Surrogate-model predictions

monoclinic HfO2, Mg_Hf substitution next to Re on the Hf site by surrogate HSE06 (remark: shallow levels aren't counted) -> charge transition level (0/-1) below the conduction band minimum 2.62 eV
4H-SiC (space group P63mc), Ag substituting for C next to a F atom at an interstitial site by ML-estimated HSE06 (remark: shallow levels aren't counted) -> +2/+1 ionization level above the VBM 0.5 eV